ML-r2SCAN + spin-orbit coupling gives K₄NaReO₆ (No. 12) a k-linear conduction-band spin-splitting coefficient of 0.0000 eV Å. ML-r2SCAN predicts that Hg₃P₂Se₄S₄ (No. 164) has a m* of holes parallel to the (001) plane of 1.47 m_0. ML-r2SCAN predicts that K₃Na₃Ag₂O₄ (No. 187) (at a temperature of 300 K) has a lattice thermal conductivity at a grain size of 100 nm of 1.53 W/(m K). ML-r2SCAN+rVV10 gives C₉H₁₆BrNiNO₈ (No. 2) a Debye temperature of 351 K.